Estimates for ideal, clean interfaces

- cubic beryllium sulfide (110)/perovskite potassium magnesium hydride (110) junction: ML-estimated r2SCAN+rVV10 work of separation (WoS) 1.07 J/m2
- calcium(001)/polar orthorhombic hafnia-type hafnium oxide (100) interface: ML-estimated r2SCAN+rVV10 (remark: this method failed a lab check: a work of adhesion's change between two substrates) interfacial cleavage energy 1.53 J/m2
- pyrite-type copper disulfide (100)/tetragonal PdHg(101) junction: ML-estimated r2SCAN+rVV10 work of separation (WoS) 1.06 J/m2
- 1T'-MoTe2(001)/hexagonal gallium nitride (10-10) junction: ML-estimated r2SCAN+rVV10 (remark: this method failed a lab check: work of separation) work of separation (WoS) 0.45 J/m2
- lead(111)/sodium fluoride (001) interface: ML-estimated r2SCAN+rVV10 (remark: this method failed a lab check: a work of adhesion's change between two substrates) interfacial cleavage energy 0.24 J/m2
- hexagonal strontium(10-10)/hexagonal zinc(10-10) junction: ML-estimated r2SCAN+rVV10 work of separation (WoS) 1.41 J/m2
- silver(111)/BaO-ended barium stannate (001) interface: ML-estimated r2SCAN+rVV10 (remark: this method failed a lab check: a work of adhesion's change between two substrates) interfacial cleavage energy 0.57 J/m2
- Pa-3 PdAs2(111) on F-43m ZnTe(111)B: ML-estimated r2SCAN+rVV10 (remark: this method failed a lab check: work of separation) work of separation (WoS) 1.19 J/m2
- hafnium(0001)/B-ended niobium diboride (0001) interface: ML-estimated r2SCAN+rVV10 (remark: this method has passed no lab check, and failed one on pairs that react) interfacial cleavage energy 7.2 J/m2
- nickel monoaluminide (110)/tungsten disilicide (110) interface: ML-estimated r2SCAN+rVV10 (remark: this method has passed no lab check, and failed one on pairs that react) interfacial cleavage energy 3.42 J/m2
- CaCu5-type ThIr5(10-10)/cubic LuMg(110) junction: ML-estimated r2SCAN+rVV10 work of separation (WoS) 4.75 J/m2
- Pm-3m HfRu(110) on P-3m1 MgBr2(0001): ML-estimated r2SCAN+rVV10 (remark: this method failed a lab check: work of separation) work of separation (WoS) 0.3 J/m2
- tetragonal rubidium azide (001)/titanium dioxide (100) (P42/mnm) junction: ML-estimated r2SCAN+rVV10 work of separation (WoS) 0.72 J/m2
- marcasite-type copper diselenide (001)/cubic TiRu(100) junction: ML-estimated r2SCAN+rVV10 work of separation (WoS) 3.9 J/m2
- Cmcm ZrGe2(001) on I4/mmm In(110): ML-estimated r2SCAN+rVV10 work of separation (WoS) 1.3 J/m2
- C15 NdMg2(111)/fcc silver(111) junction: ML-estimated r2SCAN+rVV10 work of separation (WoS) 1.94 J/m2